# Predictions of a model fitted to DFT (not first-principles results)

When CaH6K4 (Cmcm) is calculated with ML-r2SCAN+SOC, the conduction-band spin-splitting coefficient α is 0.000 eV Å.